A fitted model's guesses for known or invented materials

We ran ML-r2SCAN on Re6Si2PSe3 (space group No. 12) and found that its solar absorptivity of the opaque material is 56.2 %.
When Hf2TiNi2 (space group No. 119) is calculated with ML-r2SCAN, the solar absorptivity of the opaque material is 39.1 %.
When La4IrS3 (space group No. 139) is calculated with ML-r2SCAN+rVV10, the solar absorptivity of the opaque material is 60.6 %.
When YNiMg3 (space group P21/m) is calculated with ML-r2SCAN, the solar absorptivity of the opaque material is 32.7 %.
When La6Ti4Pt3Rh11Au2 (space group No. 160) is calculated with ML-r2SCAN, the solar absorptivity of the opaque material is 42.0 %.
We ran ML-r2SCAN on Ta8Hf (space group I4/mmm) and found that its solar absorptivity of the opaque material is 31.5 %.
We ran ML-r2SCAN on Cu7Sn2 (space group No. 65) and found that its solar absorptivity of the opaque material is 25.5 %.
We ran ML-r2SCAN on LaMgAl4 (space group No. 216) and found that its solar absorptivity of the opaque material is 29.7 %.
We ran ML-r2SCAN on Ti4MnSnC2 (space group P-6m2) and found that its solar absorptivity of the opaque material is 45.6 %.
We ran ML-r2SCAN on Y2NiGe3 (space group No. 69) and found that its solar absorptivity of the opaque material is 50.4 %.
When La2TiIr3Ge4 (space group No. 115) is calculated with ML-r2SCAN, the solar absorptivity of the opaque material is 44.7 %.
When ordered Ba0.5Sr1.5In (space group No. 26) is calculated with ML-r2SCAN, the solar absorptivity of the opaque material is 47.9 %.
When LaSc2MgCu4 (space group No. 166) is calculated with ML-r2SCAN, the solar absorptivity of the opaque material is 36.5 %.
We ran ML-r2SCAN on Sr5Cu3 (space group No. 140) and found that its solar absorptivity of the opaque material is 34.7 %.
When Co5NiPt2 (space group Amm2) is calculated with ML-r2SCAN, the solar absorptivity of the opaque material is 30.5 %.
When Ba3SnO (space group No. 221) is calculated with ML-r2SCAN+rVV10, the solar absorptivity of the opaque material is 61.3 %.
We ran ML-r2SCAN on Mg3SiGa8 (space group No. 156) and found that its solar absorptivity of the opaque material is 20.4 %.
When La2HfSe (space group No. 166) is calculated with ML-r2SCAN+rVV10, the solar absorptivity of the opaque material is 46.2 %.
When Hf2Ta2C3 (space group No. 12) is calculated with ML-r2SCAN, the solar absorptivity of the opaque material is 47.8 %.
We ran ML-r2SCAN on Ca2CuAl (space group No. 225) and found that its solar absorptivity of the opaque material is 35.6 %.
When CrNi2Pd5 (space group I4/mmm) is calculated with ML-r2SCAN, the solar absorptivity of the opaque material is 28.4 %.
We ran ML-r2SCAN+rVV10 on Cr2PRhSe8 (space group No. 3) and found that its solar absorptivity of the opaque material is 61.3 %.
When La2CuAl4Ge2 (space group I4/mmm) is calculated with ML-r2SCAN, the solar absorptivity of the opaque material is 45.5 %.
When TiVMn2 (space group No. 123) is calculated with ML-r2SCAN, the solar absorptivity of the opaque material is 43.6 %.